Surrogate-model predictions

Task: estimate the surrogate r2SCAN+rVV10 result for NdZn(110)/TbNiSb(110) (remark: this method failed a lab check: work of separation).
Answer: work of separation 2.23 J/m²

Task: estimate the surrogate r2SCAN+rVV10 result for SrCaGe(001)/Hf$_2$N$_2$S(0001).
Answer: work of separation 1.03 J/m²

Q: What does surrogate r2SCAN+rVV10 give for TiB(210)/Te$_2$SO$_7$(010) (remark: this method failed a lab check: work of separation)?
A: The work of separation is 0.91 J/m².

Task: estimate the surrogate r2SCAN+rVV10 result for ZnTiO$_3$(0001)/Rb$_2$Se(111).
Answer: work of separation 0.69 J/m²

Q: What does surrogate r2SCAN+rVV10 give for the interface between Tl(0001) and rock salt-structured TiC(110) (remark: this method has passed no lab check, and failed one on pairs that react)?
A: The work of separation is 1.78 J/m².

Task: estimate the surrogate r2SCAN+rVV10 result for P4/mmm FePt(001) on F-43m GaSb(100) (remark: this method failed a lab check: work of separation).
Answer: work of separation 3.02 J/m²

Q: What does surrogate r2SCAN+rVV10 give for TiRe(110)/HgPo(100)?
A: The work of separation is 2.73 J/m².

Task: estimate the surrogate r2SCAN+rVV10 result for Sn(110)/ZnSe(100) (remark: this method failed a lab check: work of separation).
Answer: work of separation 0.83 J/m²

Task: estimate the surrogate r2SCAN+rVV10 result for MoSi$_2$(101)/tetragonal BaTiO$_3$(100) (remark: this method failed a lab check: work of separation).
Answer: work of separation 1.94 J/m²

Task: estimate the surrogate r2SCAN+rVV10 result for the interface between Ag(111) and scheelite-structured SrMoO$_4$(001) (remark: this method failed a lab check: a work of adhesion's change between two substrates).
Answer: work of separation 0.49 J/m²

Task: estimate the surrogate r2SCAN+rVV10 result for the interface between Ir(111) and Al$_2$O$_3$(0001) (corundum type) (remark: this method failed a lab check: a work of adhesion's change between two substrates).
Answer: work of separation 1.05 J/m²

Q: What does surrogate r2SCAN+rVV10 give for the interface between TiN(001) and Ta-ended ε-Fe2N-structured Ta$_2$N(10$\bar{1}$1) (remark: this method has passed no lab check, and failed one on pairs that react)?
A: The work of separation is 2.77 J/m².

Q: What does surrogate r2SCAN+rVV10 give for F-43m AlAs(100) on F-43m ZnSe(100)?
A: The work of separation is 2.34 J/m².

Q: What does surrogate r2SCAN+rVV10 give for TiSb$_2$(101)/LaRhO$_3$(100) (remark: this method failed a lab check: work of separation)?
A: The work of separation is 2.39 J/m².

Task: estimate the surrogate r2SCAN+rVV10 result for Pnma NiGe(101) on C2/m Ni3Sn4(20-1).
Answer: work of separation 2.39 J/m²

Q: What does surrogate r2SCAN+rVV10 give for Fe(110)/IrSi(010)?
A: The work of separation is 4.19 J/m².